Rough figures, taken from calculations and perturbed at random.

For reference, the approximate r2SCAN with hybrid band edges hole barrier for amorphous Sr0.6Be0.4O1 on GaN (remark: a learned potential made the glass) is 0.8 eV.
Based on approximate PBE0, the binding energy (positive if they attract) (Ga_Si(-1) + Ge_Si(0) → Ga_Si–Ge_Si(-1)) for Ga on Si's site next to Ge on Si's site in alpha-quartz SiO2 (P3221) is estimated at 0.26 eV.
For the transition level above valence band (0/-1) of the V<sub>O</sub>–V<sub>O</sub> pair in cubic Sc<sub>2</sub>O<sub>3</sub> (Ia-3), approximate HSE06 yields 5.5 eV.
For monolayer PbI<sub>2</sub> stacked on monolayer phosphorene, we find the approximate r2SCAN+rVV10 with HSE06 band edges electron barrier from the lower sheet into the upper to be about 0.0 eV.
Q: What is the approximate HSE06 binding energy (positive if they attract) (Fermi level at the conduction band's bottom) for Al on La's site next to a vacancy of La in hexagonal La2O3 (P-3m1) (remark: Al_La–v_La can rearrange into a lower defect)? A: about -0.25 eV.
Density functional theory with approximate r2SCAN+rVV10 with HSE06 band edges puts the valence offset (film less substrate) for Ba<sub>3</sub>GeO(010) on top of rhombohedral LaAlO<sub>3</sub>(01-12) at 3.88 eV.
